C5 La4 Ni2 (space group #25) was studied in ML-DFT-r2SCAN, where its interband ε2 (2 eV) equals 13.6. Within ML-DFT-r2SCAN, Pt8 Sr3 Zr1 (space group #160) is found to have an interband ε2 (2 eV) of 23.2. Within ML-DFT-r2SCAN, Au2Ag (space group P21/m) is found to have an interband ε2 (2 eV) of 2.11. Within ML-DFT-r2SCAN, P2 Pd8 Zn1 (space group #12) is found to have an interband ε2 (2 eV) of 17.5. Ge1 Ru6 Ti5 (space group #71) was studied in ML-DFT-r2SCAN, where its interband ε2 (2 eV) equals 34.0. Within ML-DFT-r2SCAN, Nb1 Pt5 Zn6 (space group #71) is found to have an interband ε2 (2 eV) of 23.2. Within ML-DFT-r2SCAN, Ti6PtGa (space group Pm-3) is found to have an interband ε2 (2 eV) of 22.9. Within ML-DFT-r2SCAN, As1 Pd3 Sr2 (space group #166) is found to have an interband ε2 (2 eV) of 12.1. Within ML-DFT-r2SCAN, Ba3 O6 Zr2 (space group #139) is found to have an interband ε2 (2 eV) of 1.10. B2 C1 Dy1 Ir2 (space group #139) was studied in ML-DFT-r2SCAN, where its interband ε2 (2 eV) equals 15.5. Within ML-DFT-r2SCAN, Fe4 Rh1 Ti5 (space group #123) is found to have an interband ε2 (2 eV) of 26.0. Within ML-DFT-r2SCAN, Zr2Cu7Mn3 (space group P2/m) is found to have an interband ε2 (2 eV) of 17.7. Within ML-DFT-r2SCAN, F2 Ga4 Ir1 O3 (space group #13) is found to have an interband ε2 (2 eV) of 2.63. Within ML-DFT-r2SCAN, Ca4 Co3 Zn3 (space group #194) is found to have an interband ε2 (2 eV) of 16.5. La2Au4RhCu (space group Amm2) was studied in ML-DFT-r2SCAN, where its interband ε2 (2 eV) equals 18.1. Within ML-DFT-r2SCAN, Hf6Sb2As (space group P-62m) is found to have an interband ε2 (2 eV) of 26.7.